# ML estimates for possibly hypothetical materials (not simulated directly)

Crystal	Symmetry	Method	Result
Ag2 Pd1 Rh1 Ti2	P2/m	ML-DFT (r2SCAN)	elastic constant (C12) 124 GPa
Mn1 Pt2 Sn3	C2/m	ML-DFT (r2SCAN)	predicted band gap with spin-orbit coupling 0.00 eV
Ba1 Co6 Pt4	P-6m2	ML-DFT (r2SCAN)	wavelength (dip in reflectance) 506 nm
ZnGa2Ni6Ir3O15	I4mm	ML-r2SCAN+U	log moment slope with log volume 0.40